Approximate values from a learned model for known or invented materials (not first-principles results).

Task: estimate the ML-r2SCAN+rVV10 result for the (10-10) surface of cesium cobalt sulfide (Cs6CoS4) (P6_3mc) (from the bulk band edges).
Answer: ionization energy 1.93 eV